Estimates for ideal, clean interfaces

| formula | theory | separation work [J m-2] |
|---|---|---|
| HfSe₃(001) deposited on TiO₂(112) (I4₁/amd) | ML-r2SCAN+rVV10 | 0.25 |